Output of a DFT surrogate for materials that may not exist (not first-principles results)

Compound  Method  Remark  Band offset VBM(first layer) − VBM(second layer) [eV]
In0.3125Ga0.6875As/In0.9375Al0.0625As on InP(001)  ML-HSE06 + SOC  this method failed a lab check  -0.02
interface of In<sub>0.5</sub>Al<sub>0.375</sub>Ga<sub>0.125</sub>As with InAs, coherently strained to (001)-oriented GaSb  ML-HSE06 + SOC  this method failed a lab check  -0.03
CdTe/MgS0.125Te0.875 on Cd0.5Mg0.5Te(110)  ML-HSE06 + SOC  this method failed a lab check  0.69
In0.3125Ga0.6875As/InAs on In0.4375Ga0.5625As(001)  ML-HSE06 + SOC  this method failed a lab check  -0.14
interface of AlAs<sub>1−x</sub>Sb<sub>x</sub> (x = 0.5) with GaAs<sub>1−x</sub>N<sub>x</sub> (x = 0.25), coherently strained to (001)-oriented AlAs<sub>0.4375</sub>P<sub>0.5625</sub>  ML-HSE06 + SOC  this method failed a lab check  0.25
interface of Zn<sub>x</sub>Mg<sub>1−x</sub>Se (x = 0.6875) with Zn<sub>x</sub>Mg<sub>1−x</sub>S (x = 0.1875), coherently strained to (001)-oriented GaAs<sub>0.5625</sub>Sb<sub>0.4375</sub>  ML-HSE06 + SOC  this method failed a lab check  1.01
interface of In<sub>x</sub>Ga<sub>1−x</sub>As (x = 0.75) with In<sub>0.125</sub>Al<sub>0.75</sub>Ga<sub>0.125</sub>As<sub>0.5625</sub>Sb<sub>0.4375</sub>, coherently strained to (001)-oriented InP  ML-HSE06 + SOC  this method failed a lab check  0.00
interface of Cd<sub>x</sub>Mg<sub>1−x</sub>S (x = 0.25) with In<sub>x</sub>Ga<sub>1−x</sub>P (x = 0.3125), coherently strained to (001)-oriented GaAs  ML-HSE06 + SOC  this method failed a lab check  -1.75
interface of AlAs<sub>1−x</sub>P<sub>x</sub> (x = 0.5) with In<sub>x</sub>Ga<sub>1−x</sub>As (x = 0.6875), coherently strained to (001)-oriented In<sub>0.75</sub>Al<sub>0.25</sub>As  ML-HSE06 + SOC  this method failed a lab check  -0.39
interface of Al<sub>x</sub>Ga<sub>1−x</sub>As (x = 0.25) with In<sub>0.4375</sub>Al<sub>0.5625</sub>As<sub>0.75</sub>Sb<sub>0.25</sub>, coherently strained to (001)-oriented GaAs  ML-HSE06 + SOC  this method failed a lab check  -0.43
interface of Si<sub>1−x</sub>Ge<sub>x</sub> (x = 0.59375) with ZnS<sub>1−x</sub>Se<sub>x</sub> (x = 0.625), coherently strained to (001)-oriented Zn<sub>0.6875</sub>Cd<sub>0.3125</sub>S  ML-HSE06 + SOC  this method failed a lab check  1.41
interface of In<sub>0.375</sub>Al<sub>0.625</sub>P<sub>0.9375</sub>Sb<sub>0.0625</sub> with ZnS<sub>1−x</sub>Te<sub>x</sub> (x = 0.75), coherently strained to (001)-oriented In<sub>0.5</sub>Ga<sub>0.5</sub>As  ML-HSE06 + SOC  this method failed a lab check  -0.20
interface of In<sub>x</sub>Ga<sub>1−x</sub>Sb (x = 0.0625) with GaSb, coherently strained to (001)-oriented InAs<sub>0.8125</sub>Sb<sub>0.1875</sub>  ML-HSE06 + SOC  this method failed a lab check  -0.01
In0.1875Al0.0625Ga0.75N/In0.0625Al0.25Ga0.6875N on ZnO(0001)  ML-HSE06 + SOC  this method failed a lab check  0.20
CdTe/Hg0.5Zn0.0625Cd0.4375Te on CdTe(001)  ML-HSE06 + SOC  this method failed a lab check  -0.26
interface of CdTe with Hg<sub>0.5</sub>Zn<sub>0.0625</sub>Mg<sub>0.4375</sub>Te, coherently strained to (001)-oriented CdTe  ML-HSE06 + SOC  this method failed a lab check  0.00